1. Mg4 S7 Te1 Zn4 [No. 115]: ML-HSE06 estimated VBM–CBM gap 2.74 eV